Values estimated by a neural network for real and hypothetical materials (not calculations).

ML-r2SCAN run on BiAuAg6 (space group No. 187) finished: electrical resistivity at 300 K = 13 μΩ-cm
ML-PBEsol run on Ti9Nb6V11Rh (space group P4/mnc) finished: electrical resistivity at 300 K = 159 μΩ-cm
ML-r2SCAN run on GaSi23 (space group P-6) finished: electrical resistivity at 300 K = 48 μΩ-cm
ML-r2SCAN run on PuGa2Si8Ru (space group No. 63) finished: electrical resistivity at 300 K = 81 μΩ-cm
ML-PBEsol run on Os2K3P3 (space group No. 11) finished: electrical resistivity at 300 K = 105 μΩ-cm
ML-r2SCAN run on Ni16AuCu7 (space group No. 225) finished: electrical resistivity at 300 K = 4.2 μΩ-cm
ML-r2SCAN run on Zr2TaB6 (space group No. 191) finished: electrical resistivity at 300 K = 7 μΩ-cm
ML-PBEsol run on MnLaSi2 (space group No. 63) finished: electrical resistivity at 300 K = 116 μΩ-cm
ML-r2SCAN run on Pt9Pd3Zn8Sc4Mg (space group No. 187) finished: electrical resistivity at 300 K = 21 μΩ-cm
ML-r2SCAN run on Ru8Na (space group No. 191) finished: electrical resistivity at 300 K = 19 μΩ-cm
ML-PBEsol + spin-orbit coupling run on MnTi12 (space group Cm) finished: electrical resistivity at 300 K = 158 μΩ-cm
ML-PBEsol run on Ir5Tc (space group No. 10) finished: electrical resistivity at 300 K = 9 μΩ-cm
ML-PBEsol + spin-orbit coupling run on Al3AuMg (space group No. 107) finished: electrical resistivity at 300 K = 12 μΩ-cm
ML-r2SCAN run on Mg5Si3 (space group I4/mcm) finished: electrical resistivity at 300 K = 44 μΩ-cm
ML-r2SCAN run on OsYB2 (space group No. 62) finished: electrical resistivity at 300 K = 165 μΩ-cm
ML-r2SCAN run on BiIrY (space group No. 216) finished: electrical resistivity at 300 K = 38 μΩ-cm
ML-r2SCAN run on NiPt2Al6 (space group I4/mmm) finished: electrical resistivity at 300 K = 7 μΩ-cm
ML-PBEsol run on Sn4Pb2HgIr5 (space group No. 164) finished: electrical resistivity at 300 K = 30 μΩ-cm
ML-PBEsol run on BiSc2O (space group No. 129) finished: electrical resistivity at 300 K = 41 μΩ-cm
ML-r2SCAN run on Pd4CaB (space group No. 62) finished: electrical resistivity at 300 K = 13 μΩ-cm
ML-r2SCAN run on Tb3Dy2Sc4Si2S8 (space group R3m) finished: electrical resistivity at 300 K = 26 μΩ-cm
ML-r2SCAN run on PdZrAs2 (space group No. 52) finished: electrical resistivity at 300 K = 46 μΩ-cm
ML-PBEsol run on Mn13Ge3 (space group No. 221) finished: electrical resistivity at 300 K = 81 μΩ-cm
ML-PBEsol + spin-orbit coupling run on CoZn2 (space group P6/mmm) finished: electrical resistivity at 300 K = 20 μΩ-cm